Estimated by a model fitted to DFT

Calculations on L12 Ni3Si (111)/cubic TiRu (111) with ML-estimated r²SCAN+rVV10 yield a work of separation of 4.27 J m⁻².
Calculations on chalcopyrite-type CuPN2 (101)/trigonal CaMg2Sb2 (10-11) with ML-estimated r²SCAN+rVV10 yield a work of separation of 1.79 J m⁻².
With ML-estimated r²SCAN+rVV10, we obtain for cubic CoSi2 (110)/tetragonal CuGaS2 (101) (remark: this method failed a lab check: work of separation) a work of separation of 1.41 J m⁻².
With ML-estimated r²SCAN+rVV10, we obtain for hexagonal V2AlC (0001)/monoclinic PbTi3O7 (001) (remark: this method failed a lab check: work of separation) a work of separation of 2.97 J m⁻².